crystal  functional  remark  electron barrier [eV]
Pd2Ge contact on ZnO(0001)  ML-r2SCAN with HSE06 band edges  this method failed a lab check  0.16